Learned estimates of DFT results for possibly hypothetical materials (not calculations).

YNbO4 (yttrium orthoniobate) (C2/c, no. 15) by ML-r2SCAN meta-GGA -> binding energy E_pol of a hole polaron 279 meV
AlCsSi3P4 (Imma, no. 74) by ML-r2SCAN meta-GGA -> binding energy E_pol of a hole polaron 26.3 meV
RaLa2O4 (Fd-3m) by ML-r2SCAN meta-GGA -> binding energy E_pol of a hole polaron 247 meV
beta-hafnium nitride iodide by ML-r2SCAN+rVV10 and r2SCAN -> binding energy E_pol of a hole polaron 52 meV
Sr3LaYS6 (R-3c) by ML-r2SCAN+rVV10 and r2SCAN -> binding energy E_pol of a hole polaron 106 meV
Zn11I2O18 (P-3) by ML-r2SCAN meta-GGA -> binding energy E_pol of a hole polaron 280 meV
Hf7Ba2O16 (R-3, no. 148) by ML-r2SCAN meta-GGA -> binding energy E_pol of a hole polaron 355 meV
Na2O (sodium monoxide) (P42/mnm, no. 136) by ML-r2SCAN meta-GGA -> binding energy E_pol of a hole polaron 354 meV